Machine-learning estimates, not calculations

[surrogate HSE] hexagonal SiC (P63mc), diffusion of interstitial Cu, 4H, net charge 0: migration barrier = 1.33 eV
[estimated r²SCAN] monoclinic HfO2 (hafnium oxide) (P21/c), diffusion of interstitial Cu, monoclinic, singly negative: migration barrier = 1.86 eV